Machine-learning estimates, not calculations

With ML-HSE06, we obtain for the nearest-neighbour configuration of N substituting for O and the Se_O substitutional defect in HfO2 (Pca21) (remark: shallow levels aren't counted) a +1/-1 level, VBM-referenced of 2.58 eV.